These calculated values have been blurred a little, so none is exact

monoclinic Ga$_{2}$O$_{3}$, Ge-on-Ga substitution adjacent to a C-on-O substitution | approximate HSE (remark: C_O–Ge_Ga(+5) may not be converged; the host may rearrange around C_O–Ge_Ga(+5)) | association energy for ($\mathrm{C_{O}}$-$\mathrm{Ge_{Ga}}$)[5+] from $\mathrm{C_{O}}$[4+] + $\mathrm{Ge_{Ga}}$[+] (> 0 is attractive): -1.26 eV
monoclinic HfO$_{2}$ (P2$_{1}$/c), Sr-on-Hf substitution adjacent to an Al-on-Hf substitution | approximate HSE | association energy for Fermi energy at mid-gap (> 0 is attractive): 0.22 eV
GaN, Li interstitial defect adjacent to a Fe-on-Ga substitution | approximate HSE | association energy for ($\mathrm{Fe_{Ga}}$-$\mathrm{Li_{i}}$)[+] from $\mathrm{Fe_{Ga}}$[0] + $\mathrm{Li_{i}}$[+] (> 0 is attractive): 0.26 eV
m-ZrO$_{2}$, Sr-on-Zr substitution adjacent to a Sr-on-Zr substitution | approximate HSE (remark: the host may rearrange around Sr_Zr–Sr_Zr(0); the host may rearrange around Sr_Zr(0)) | association energy for neutral pair from neutral constituents (> 0 is attractive): 1.38 eV